{"compound": "crystalline HfTi deposited on a-HfO2", "method": "ML-r2SCAN meta-GGA", "remark": "a learned potential made the glass; this method failed a lab check", "effective work function [eV]": 3.59}
{"compound": "PbCo deposited on a-Al2O3", "method": "ML-r2SCAN meta-GGA", "remark": "a learned potential made the glass; this method failed a lab check", "effective work function [eV]": 4.17}
{"compound": "Co3Zn on amorphous ZrO2", "method": "ML-r2SCAN meta-GGA", "remark": "a learned potential made the glass; this method failed a lab check", "effective work function [eV]": 4.12}
{"compound": "Cr3Ir deposited on a-HfSiO4", "method": "ML-r2SCAN meta-GGA", "remark": "a learned potential made the glass; this method failed a lab check", "effective work function [eV]": 4.42}
{"compound": "IrLa on amorphous SiO2", "method": "ML-r2SCAN meta-GGA", "remark": "a learned potential made the glass; this method failed a lab check", "effective work function [eV]": 3.07}
{"compound": "crystalline TiScN2 deposited on a-Al2O3, with 2 O/nm² at the interface", "method": "ML-r2SCAN meta-GGA", "remark": "a learned potential made the glass; this method failed a lab check", "effective work function [eV]": 4.83}
{"compound": "crystalline Ru3Lu deposited on a-ZrO2", "method": "ML-r2SCAN meta-GGA", "remark": "a learned potential made the glass; this method failed a lab check", "effective work function [eV]": 3.98}
{"compound": "Co3Ni on amorphous HfSiO4 with 2 O/nm² between them", "method": "ML-r2SCAN meta-GGA", "remark": "a learned potential made the glass; this method failed a lab check", "effective work function [eV]": 4.89}
{"compound": "NiZn deposited on a-HfO2", "method": "ML-r2SCAN meta-GGA", "remark": "a learned potential made the glass; this method failed a lab check", "effective work function [eV]": 3.85}
{"compound": "crystalline NbW on amorphous HfSiO4 with 2 O/nm² between them", "method": "ML-r2SCAN meta-GGA", "remark": "a learned potential made the glass; this method failed a lab check", "effective work function [eV]": 4.25}
{"compound": "La deposited on a-ZrO2, with 7 O/nm² at the interface", "method": "ML-r2SCAN meta-GGA", "remark": "a learned potential made the glass; this method failed a lab check", "effective work function [eV]": 3.54}
{"compound": "largely disordered La3Ru on amorphous Al2O3", "method": "ML-r2SCAN meta-GGA", "remark": "a learned potential made the glass; this method failed a lab check", "effective work function [eV]": 3.23}
{"compound": "largely disordered PbAl on amorphous Al2O3 with 4.5 O/nm² between them", "method": "ML-r2SCAN meta-GGA", "remark": "a learned potential made the glass; this method failed a lab check", "effective work function [eV]": 4.07}
{"compound": "Zr3Os deposited on a-HfO2", "method": "ML-r2SCAN meta-GGA", "remark": "a learned potential made the glass; this method failed a lab check", "effective work function [eV]": 3.48}
{"compound": "Fe3Al deposited on a-ZrO2", "method": "ML-r2SCAN meta-GGA", "remark": "a learned potential made the glass; this method failed a lab check", "effective work function [eV]": 4.00}
{"compound": "HfSn on amorphous Al2O3", "method": "ML-r2SCAN meta-GGA", "remark": "a learned potential made the glass; this method failed a lab check", "effective work function [eV]": 3.98}
{"compound": "GaOs deposited on a-HfO2", "method": "ML-r2SCAN meta-GGA", "remark": "a learned potential made the glass; this method failed a lab check", "effective work function [eV]": 3.94}
{"compound": "CaY deposited on a-ZrO2, with 4.5 O/nm² at the interface", "method": "ML-r2SCAN meta-GGA", "remark": "a learned potential made the glass; this method failed a lab check", "effective work function [eV]": 3.49}
{"compound": "crystalline Ir3Ru on amorphous HfO2", "method": "ML-r2SCAN meta-GGA", "remark": "a learned potential made the glass; this method failed a lab check", "effective work function [eV]": 4.95}
{"compound": "Nb3Ru deposited on a-HfO2, with 7 O/nm² at the interface", "method": "ML-r2SCAN meta-GGA", "remark": "a learned potential made the glass; this method failed a lab check", "effective work function [eV]": 4.19}
{"compound": "largely disordered HfPd deposited on a-HfO2", "method": "ML-r2SCAN meta-GGA", "remark": "a learned potential made the glass; this method failed a lab check", "effective work function [eV]": 3.59}
{"compound": "crystalline Hf3GaC4 deposited on a-HfSiO4", "method": "ML-r2SCAN meta-GGA", "remark": "a learned potential made the glass; this method failed a lab check", "effective work function [eV]": 4.11}
{"compound": "MgY deposited on a-ZrO2", "method": "ML-r2SCAN meta-GGA", "remark": "a learned potential made the glass; this method failed a lab check", "effective work function [eV]": 3.54}
{"compound": "TaTi deposited on a-HfO2", "method": "ML-r2SCAN meta-GGA", "remark": "a learned potential made the glass; this method failed a lab check", "effective work function [eV]": 3.64}
{"compound": "crystalline Nb3Al on amorphous HfO2 with 7 O/nm² between them", "method": "ML-r2SCAN meta-GGA", "remark": "a learned potential made the glass; this method failed a lab check", "effective work function [eV]": 3.99}
{"compound": "crystalline W3Au deposited on a-Al2O3, with 4.5 O/nm² at the interface", "method": "ML-r2SCAN meta-GGA", "remark": "a learned potential made the glass; this method failed a lab check", "effective work function [eV]": 4.78}
{"compound": "Co3Au deposited on a-HfO2", "method": "ML-r2SCAN meta-GGA", "remark": "a learned potential made the glass; this method failed a lab check", "effective work function [eV]": 4.46}
{"compound": "Fe3Bi deposited on a-Al2O3", "method": "ML-r2SCAN meta-GGA", "remark": "a learned potential made the glass; this method failed a lab check", "effective work function [eV]": 4.44}
{"compound": "Ni3Ag on amorphous Al2O3", "method": "ML-r2SCAN meta-GGA", "remark": "a learned potential made the glass; this method failed a lab check", "effective work function [eV]": 4.23}
{"compound": "ScNi deposited on a-ZrO2", "method": "ML-r2SCAN meta-GGA", "remark": "a learned potential made the glass; this method failed a lab check", "effective work function [eV]": 3.63}
{"compound": "Sn3Os deposited on a-HfO2", "method": "ML-r2SCAN meta-GGA", "remark": "a learned potential made the glass; this method failed a lab check", "effective work function [eV]": 4.26}
{"compound": "Zn3Sb deposited on a-SiO2", "method": "ML-r2SCAN meta-GGA", "remark": "a learned potential made the glass; this method failed a lab check", "effective work function [eV]": 4.16}